Within ML-r²SCAN+rVV10, In(101) on InTaO4(010) (wolframite structure) (remark: this method failed a lab check) is found to have a work of separation W<sub>sep</sub> of 0.84 J m⁻².

Within ML-r²SCAN+rVV10, Ba2TlAg3P2S8 in Cmc21 (remark: without LO-TO splitting) is found to have a highest phonon wavenumber at q = 0 (without LO–TO splitting) of 552 cm^-1.

amorphous aluminum boron oxynitride (Al<sub>0.74</sub>B<sub>0.26</sub>O<sub>0.863</sub>N<sub>0.425</sub>) was studied in ML-r²SCAN+rVV10 (remark: a learned potential made the glass), where its formation energy equals -2.39 eV atom⁻¹.

Within ML-HSE, CdSe in P6<sub>3</sub>mc, hexagonal is found to have an electronic contribution to the dielectric constant of 5.97.